Rough figures, taken from calculations and perturbed at random

fcc copper (Fm-3m, cubic), diffusion of Cu-site Ge via Cu vacancies by approximate r²SCAN -> migration barrier (in all three dimensions) 0.63 eV
TiO2 (I41/amd), Cl migration by the vacancy mechanism, anatase, on O's site, paired with a vacancy of O, charge +3 by approximate HSE06 (remark: The r2SCAN search in 96 sites also met a path whose top is at only about 1.5 eV) -> migration barrier (in all three dimensions) 2.41 eV
zinc-blende gallium phosphide (F-43m, cubic), diffusion of Ga-site Sn via Ga vacancies, charge state -2 by approximate HSE06 -> migration barrier (in all three dimensions) 2.37 eV
diamond-cubic germanium (Fd-3m, cubic), Mn interstitial migration, charge state +1, unpaired electrons: 4 by approximate r²SCAN (remark: At the lowest form or the saddle a carrier is only weakly bound, and spreads over much of the supercell) -> migration barrier (in all three dimensions) 0.28 eV
rock-salt magnesium oxide (Fm-3m, cubic), Ga interstitial migration, charge state +1 by approximate HSE06 -> migration barrier (in all three dimensions) 0.72 eV
zinc-blende ZnTe (F-43m, cubic), Ni interstitial migration, charge state 0 by approximate r²SCAN -> migration barrier (in all three dimensions) 0.16 eV
zinc-blende ZnS (F-43m, cubic), diffusion of S-site Se via S vacancies, charge state +2 by approximate HSE06 -> migration barrier (in all three dimensions) 1.63 eV
monoclinic zirconia (P2$_{1}$/c, monoclinic), In interstitial migration, charge state +3 by approximate r²SCAN -> migration barrier (within the (-1 0 2) plane) 2.08 eV
ZnSe (F-43m), Hf migration by the interstitial mechanism, zinc-blende, charge +2 by approximate r²SCAN -> migration barrier (in all three dimensions) 0.55 eV
zircon-type ZrSiO$_{4}$ (I4$_{1}$/amd, tetragonal), Li interstitial migration, charge state +1 by approximate r²SCAN -> migration barrier (along [0 0 1]) 0.21 eV
tetragonal tin monoxide (P4/nmm, tetragonal), diffusion of O-site S via O vacancies, charge state 0 by approximate r²SCAN (remark: The lowest form's or the saddle's largest moves, in the smaller cell and then in HSE06, add up to over 0.8 Å, so HSE06's value is less sure) -> migration barrier (within the (0 0 1) plane) 1.53 eV
Y2O3 (Ia-3), Ta migration by the interstitial mechanism, bixbyite, charge +5 by approximate r²SCAN (remark: r2SCAN's barrier changed by -0.42 eV from the smaller supercell to the larger, so it may not be converged in the cell's size; In r2SCAN a form with the displaced host atom further from the guest, or the host further rearranged, lies up to 0.8 eV below the lowest compact form) -> migration barrier (in all three dimensions) 1.29 eV
zinc-blende indium phosphide (F-43m, cubic), He interstitial migration, charge state 0 by approximate HSE06 -> migration barrier (in all three dimensions) 0.68 eV
orthorhombic disilicon dinitride oxide (Cmc2$_{1}$, orthorhombic), S interstitial migration, charge state 0 by approximate HSE06 -> migration barrier (along [0 0 1]) 0.37 eV
wurtzite gallium nitride (P6$_{3}$mc, hexagonal), Be interstitial migration, charge state +2 by approximate HSE06 -> migration barrier (within the (0 0 1) plane) 0.98 eV
diamond-cubic silicon (Fd-3m, cubic), C interstitial migration, charge state 0 by approximate HSE06 -> migration barrier (in all three dimensions) 1.12 eV
zinc-blende aluminum arsenide (F-43m, cubic), diffusion of As-site Sb via As vacancies, charge state -1 by approximate r²SCAN -> migration barrier (in all three dimensions) 2.4 eV